Machine-learning estimates, not calculations

surrogate r2SCAN+rVV10 run on rhombohedral RbTmO2(10-14) covered by γ-Sr2GeSe4(010) finished: work of separation = 0.6 J/m²
surrogate r2SCAN+rVV10 run on hexagonal Cr2AlC(0001) covered by bcc Nb(110) finished: work of separation = 5 J/m²
surrogate r2SCAN+rVV10 run on I4/mcm Mo2B(001) on Fm-3m Yb(110) finished: work of separation = 2.3 J/m²
surrogate r2SCAN+rVV10 run on Pm-3m LaCd(111) on Fm-3m Ir(111) finished: work of separation = 3.4 J/m²
surrogate r2SCAN+rVV10 run on orthorhombic KCuO2(110) covered by hexagonal PtSb(10-10) (remark: this method failed a lab check: work of separation) finished: work of separation = 0.5 J/m²
surrogate r2SCAN+rVV10 run on NaCl-type ThGe(100) covered by cubic LaMg(100) finished: work of separation = 1.7 J/m²
surrogate r2SCAN+rVV10 run on cubic LaH2(111) covered by hexagonal NiSb(0001) finished: work of separation = 3 J/m²
surrogate r2SCAN+rVV10 run on V(110) on top of TaN-ended TaN(10−11) (tungsten carbide type) (remark: this method has passed no lab check, and failed one on pairs that react) finished: work of separation = 5 J/m²
surrogate r2SCAN+rVV10 run on P6/mmm AlB2(10-11) on P4/nmm BaHCl(001) (remark: this method failed a lab check: work of separation) finished: work of separation = 0.4 J/m²
surrogate r2SCAN+rVV10 run on Cd(0001) on top of rock salt-type VN(001) (remark: this method has passed no lab check, and failed one on pairs that react) finished: work of separation = 0.9 J/m²
surrogate r2SCAN+rVV10 run on monoclinic Nb6C5(11-1) covered by hexagonal NiAs(10-11) finished: work of separation = 3.4 J/m²
surrogate r2SCAN+rVV10 run on Ni(111) on top of SiO2(110) (rutile type) (remark: this method failed a lab check: a work of adhesion's change between two substrates) finished: work of separation = 1.2 J/m²
surrogate r2SCAN+rVV10 run on stannite Cu2CdSnTe4(101) covered by monoclinic HgCdO2(100) finished: work of separation = 0.7 J/m²
surrogate r2SCAN+rVV10 run on 4H SiC(11-20) covered by cubic LaNi2(100) (remark: this method failed a lab check: work of separation) finished: work of separation = 3 J/m²
surrogate r2SCAN+rVV10 run on tetragonal TaTe4(100) covered by orthorhombic Ti9Se2(010) finished: work of separation = 1.5 J/m²
surrogate r2SCAN+rVV10 run on orthorhombic PdSi(011) covered by WC-type MoP(10-11) finished: work of separation = 2.8 J/m²
surrogate r2SCAN+rVV10 run on P42/mnm RuO2(110) on Fm-3m Xe(111) (remark: this method failed a lab check: work of separation) finished: work of separation = 0.3 J/m²
surrogate r2SCAN+rVV10 run on Pm-3m YbHg(100) on I-42d CuAlS2(101) (remark: this method failed a lab check: work of separation) finished: work of separation = 1.8 J/m²
surrogate r2SCAN+rVV10 run on CuPd(110) on top of wolframite-type ZnWO4(010) (remark: this method failed a lab check: a work of adhesion's change between two substrates) finished: work of separation = 0.9 J/m²
surrogate r2SCAN+rVV10 run on monoclinic TiO(201) covered by NaCl-type ThGe(100) finished: work of separation = 2.1 J/m²
surrogate r2SCAN+rVV10 run on c-BN(100) covered by CsCl-type NdHg(100) (remark: this method failed a lab check: work of separation) finished: work of separation = 4 J/m²
surrogate r2SCAN+rVV10 run on C2/m CuAl(001) on I4/mcm Ni2B(110) finished: work of separation = 4.1 J/m²
surrogate r2SCAN+rVV10 run on Pm-3m PrMg(100) on R-3m PtCoO2(01-12) finished: work of separation = 3.6 J/m²
surrogate r2SCAN+rVV10 run on bcc W(100) covered by MAX-phase Ti2GaN(0001) finished: work of separation = 5 J/m²